# ML estimates for known or invented materials (not first-principles results)

monoclinic C10H12Ac2O16 (P2_1/c), fluorine dopant on an oxygen site / ML-HSE06 (remark: further charges may be stable) / (+1/0) level relative to the valence band maximum: 3.32 eV
tetragonal MoPtSe4 (P4mm), rhenium dopant on a molybdenum site / ML-r²SCAN+rVV10 with HSE06 band edges (remark: further charges may be stable) / (+1/0) level relative to the valence band maximum: 0.70 eV
triclinic ordered Hf0.75Zr0.25O2 (P1), niobium dopant on a hafnium site / ML-HSE06 (remark: further charges may be stable) / (+1/0) level relative to the valence band maximum: 3.68 eV
tetragonal TiZrY2S7 (I-4), sulfur monovacancy / ML-DD-RSH-CAM (remark: further charges may be stable) / (+1/0) level relative to the valence band maximum: 1.82 eV
monoclinic HfAg3F7 (Cm), chlorine dopant on a fluorine site / ML-HSE06 (remark: further charges may be stable) / (+1/0) level relative to the valence band maximum: 0.75 eV
orthorhombic Ba2Ge2O7 (Imma), nitrogen dopant on an oxygen site / ML-HSE06 (remark: further charges may be stable) / (+1/0) level relative to the valence band maximum: 0.74 eV
trigonal Al3Sr3Ge2SbO14 (P321), antimony monovacancy / ML-r²SCAN with HSE06 band edges (remark: further charges may be stable) / (+1/0) level relative to the valence band maximum: 1.47 eV
triclinic W2K2O7 (P-1), hydrogen dopant on an oxygen site / ML-HSE06 (remark: further charges may be stable) / (+1/0) level relative to the valence band maximum: 3.76 eV
monoclinic TiCa2O4 (P2_1/c), nitrogen dopant on an oxygen site / ML-HSE06 (remark: further charges may be stable) / (+1/0) level relative to the valence band maximum: 2.13 eV
rhombohedral GdLiSe2 (R-3m), aluminum dopant on a lithium site / ML-r²SCAN+rVV10 with HSE06 band edges (remark: further charges may be stable) / (+1/0) level relative to the valence band maximum: 2.11 eV
hexagonal MgCN2 (P6_3/mmc), gallium dopant on a magnesium site / ML-r²SCAN with HSE06 band edges (remark: further charges may be stable) / (+1/0) level relative to the valence band maximum: 3.27 eV
α-Mo3Bi2O12, rhenium dopant on a molybdenum site / ML-HSE06 (remark: further charges may be stable) / (+1/0) level relative to the valence band maximum: 2.49 eV
hexagonal MoSeS (P6_3mc), fluorine dopant on a sulfur site / ML-HSE06 (remark: further charges may be stable) / (+1/0) level relative to the valence band maximum: 0.53 eV
Zn2Sn2As3P (C2), Tm on Zn's site / ML-HSE06 (remark: further charges may be stable; 4f levels left out) / (+1/0) level relative to the valence band maximum: 0.98 eV
monoclinic AlGaLa2O6 (P2_1/c), lanthanum on the gallium site / ML-r²SCAN with HSE06 band edges (remark: further charges may be stable) / (+1/0) level relative to the valence band maximum: 0.78 eV
rhombohedral Ba2SiSn2HgO9 (R32), tin self-interstitial / ML-r²SCAN with HSE06 band edges (remark: further charges may be stable) / (+1/0) level relative to the valence band maximum: 2.85 eV